A fitted model's guesses for known or invented materials.

ML-G0W0 with spin-orbit coupling gives Ca₃Lu₄O₉ (Fmm2, orthorhombic) an estimated electronic band gap of 5.6 eV.
ML-HSE gives GaNbO₄ (Pca2₁, orthorhombic) an estimated electronic band gap of 4.6 eV.
ML-GW (G₀W₀@r²SCAN) gives YAl₄AgTeS₇ (Cc, monoclinic) an estimated electronic band gap of 3.8 eV.
ML-DD-RSH-CAM with spin-orbit coupling gives LiSH·H₂O (C2/m, monoclinic) an estimated electronic band gap of 7.6 eV.
ML-HSE gives CsY(SeO₃)₂ (Pnma, orthorhombic) an estimated electronic band gap of 5.7 eV.
ML-HSE predicts that Y₄Co₃NiP₆ (Pm, monoclinic) has an estimated electronic band gap of 0.0 eV.
ML-HSE predicts that In₅GePd₂ (Pbam, orthorhombic) has an estimated electronic band gap of 0.0 eV.
ML-HSE predicts that Sr₂PrInSe₅ (Cmc2₁, orthorhombic) (remark: 4f levels left out) has an estimated electronic band gap of 2.0 eV.
ML-HSE predicts that Zr₃Cu₂Tl₂ (I4/mmm, tetragonal) has an estimated electronic band gap of 0.0 eV.
ML-HSEsol predicts that SnS2O6 (Cm) has an estimated electronic band gap of 4.3 eV.
ML-HSE gives Na₂ZnSi₂P₄ (P-4m2, tetragonal) an estimated electronic band gap of 0.6 eV.
ML-HSE gives SnTa₂Te₆ (C2/m, monoclinic) an estimated electronic band gap of 0.0 eV.
ML-HSE gives Ca2MgInBi2S4 (P63mc) an estimated electronic band gap of 0.0 eV.
ML-GW (G₀W₀@r²SCAN) gives Zn2Cu9HgAs3S12 (P21/c) an estimated electronic band gap of 1.0 eV.
ML-HSE predicts that Be₈Al₉Ga₃W₂O₃₂ (P3, trigonal) has an estimated electronic band gap of 4.5 eV.
ML-HSE predicts that NaMg₃AlCr₅O₂₀ (P-1, triclinic) has an estimated electronic band gap of 3.7 eV.
ML-HSE predicts that Ga₁₃H₁₁ClO₅ (P-1, triclinic) has an estimated electronic band gap of 2.3 eV.
ML-GW (G₀W₀@r²SCAN) predicts that BiPdO₃ (R3, rhombohedral) has an estimated electronic band gap of 0.8 eV.
ML-HSE gives CaNd₃O₄Se₂Br (Amm2, orthorhombic) (remark: 4f levels left out) an estimated electronic band gap of 2.3 eV.
ML-HSE predicts that BaCd₂F₆ (P4/mmm, tetragonal) has an estimated electronic band gap of 5.8 eV.
ML-HSE predicts that CaMgMnP₂ (P-62c, hexagonal) has an estimated electronic band gap of 1.5 eV.
ML-HSE gives Sr₃PAs (Pmmn, orthorhombic) an estimated electronic band gap of 1.5 eV.
ML-HSE predicts that CsRb2InAs2 (Ibam) has an estimated electronic band gap of 1.1 eV.
ML-HSE predicts that Ta2Pa3O12 (Pbcn) has an estimated electronic band gap of 0.0 eV.
ML-HSE gives SnMnTe2 (Pnma) an estimated electronic band gap of 1.0 eV.
ML-G0W0 with spin-orbit coupling predicts that NaGaGeS₄ (P4, tetragonal) has an estimated electronic band gap of 4.3 eV.
ML-HSE predicts that Mg4SO7 (F-43m) has an estimated electronic band gap of 4.1 eV.
ML-HSE gives CrTi23O48 (P1) an estimated electronic band gap of 2.5 eV.
ML-HSE gives MnGaAlO4 (P1) an estimated electronic band gap of 3.1 eV.
ML-HSE gives C₈H₈N₂Tl₂Se₁₄U (P-1, triclinic) an estimated electronic band gap of 1.8 eV.
ML-HSE predicts that C8H12ZnN2O8 (P21/c) has an estimated electronic band gap of 5.0 eV.
ML-HSE predicts that C₁₄H₁₂N₂CoO₂ (P2₁/c, monoclinic) has an estimated electronic band gap of 3.3 eV.